Estimates, from a fitted model

# ML-estimated melting temperature T_m [K]; ML-estimated Debye temperature [kelvins]
Ca0.91Fe0.09O is 2225 606
Ho3Ru4As12 is 1571 326
SrZn3 is 981 271
KNiBr3 is 907 159
Sc0.9Sb0.1Se (Cmcm, No. 63) is 2001 320
Cd13Ca is 701 202
NiNb2 is 1752 357
TiNb2 is 1958 246
Yb3Ni8 (Pnma, No. 62) is 1417 285
P21/c LaFe5O9 is 1756 524
Li2CdBr4 is 751 175
In3Au (Pmmn, No. 59) is 542 152
BaNi3PdS5 is 1360 294
Nb2SbMn3 is 1694 355
K8PtO6 is 1052 276
Li2Eu is 631 176
PtPbCl4 is 705 132
Pr3Fe is 893 149
HCSO is 377 259
SbBr5 is 317 107
EuSi is 1597 275
Fe0.69Mn0.31 is 1631 445
SrS5 (P6/mmm, No. 191) is 751 235
Tl3Cu2F7 is 827 208